Rb₂Pb₃Cl₈ (C2/m, No. 12); ML-r2SCAN+rVV10; shear modulus G 5.0 GPa